Estimated by a model fitted to DFT

cubic perovskite RbCaF3 (110)/orthorhombic RbO (011) stack | estimated r²SCAN+rVV10 | work of separation: 0.24 J/m²
Im-3m Fe(110) on P63/mmc Re(10-11) | estimated r²SCAN+rVV10 | work of separation: 5.28 J/m²
3C-Ag (110)/half-Heusler YPtSb (110) stack | estimated r²SCAN+rVV10 (remark: this method failed a lab check: work of separation) | work of separation: 1.71 J/m²
tetragonal Pd4S (100)/cubic ScAl3 (111) stack | estimated r²SCAN+rVV10 | work of separation: 4.3 J/m²
rutile-type IrO2 (110)/face-centered cubic Al (100) stack | estimated r²SCAN+rVV10 | work of separation: 3.98 J/m²
orthorhombic CaH2 (001)/cubic BaTe (100) stack | estimated r²SCAN+rVV10 | work of separation: 0.49 J/m²
3C-Ag (111)/face-centered cubic Pb (100) stack | estimated r²SCAN+rVV10 | work of separation: 1.41 J/m²
hexagonal Zr (10-10)/tetragonal NbPd3 (112) stack | estimated r²SCAN+rVV10 | work of separation: 3.95 J/m²
hexagonal Ti2AlC (0001)/cubic LaN (100) stack | estimated r²SCAN+rVV10 (remark: this method failed a lab check: work of separation) | work of separation: 2.48 J/m²
tetragonal MnIr (110)/orthorhombic SrCaGe (001) stack | estimated r²SCAN+rVV10 (remark: this method failed a lab check: work of separation) | work of separation: 2.26 J/m²
orthorhombic PdSi (011)/cubic C (111) stack | estimated r²SCAN+rVV10 (remark: this method failed a lab check: work of separation) | work of separation: 3.7 J/m²
P-6m2 WN(10-10) on P6/mmm LaCu2(0001) | estimated r²SCAN+rVV10 | work of separation: 2.63 J/m²
bct In (110)/monoclinic TiS3 (001) stack | estimated r²SCAN+rVV10 (remark: this method failed a lab check: work of separation) | work of separation: 0.44 J/m²
cubic HoTe (100)/rhombohedral Ba2PCl (10-14) stack | estimated r²SCAN+rVV10 (remark: this method failed a lab check: work of separation) | work of separation: 0.67 J/m²
cubic AuZn (100)/chalcopyrite-type ZnSnSb2 (100) stack | estimated r²SCAN+rVV10 (remark: this method failed a lab check: work of separation) | work of separation: 1.2 J/m²
orthorhombic PtGe2 (101)/tetragonal Ba2ZnN2 (101) stack | estimated r²SCAN+rVV10 (remark: this method failed a lab check: work of separation) | work of separation: 1.04 J/m²
tetragonal TiAlN2 (001) [rock salt (100)]/cubic ScSe (100) stack | estimated r²SCAN+rVV10 | work of separation: 0.93 J/m²
cubic Laves phase YRh2 (111)/hexagonal Ho (0001) stack | estimated r²SCAN+rVV10 | work of separation: 3.49 J/m²
tetragonal Ga2AsP (100) [zincblende (110)]/cubic Mg2Sn (110) stack | estimated r²SCAN+rVV10 | work of separation: 0.92 J/m²
hexagonal Pm (0001)/tetragonal Ni2B (211) stack | estimated r²SCAN+rVV10 | work of separation: 3.72 J/m²
orthorhombic CrB (010)/trigonal CaZn2P2 (0001) stack | estimated r²SCAN+rVV10 (remark: this method failed a lab check: work of separation) | work of separation: 2.44 J/m²
hexagonal MoP (0001)/hexagonal ZnO (0001)A stack | estimated r²SCAN+rVV10 (remark: this method failed a lab check: work of separation) | work of separation: 3.54 J/m²
P4/nmm SrTiN2(001) on F-43m AlAs(110) | estimated r²SCAN+rVV10 | work of separation: 0.94 J/m²
trigonal CaMg2Bi2 (0001)/cubic InSb (111)A stack | estimated r²SCAN+rVV10 | work of separation: 0.91 J/m²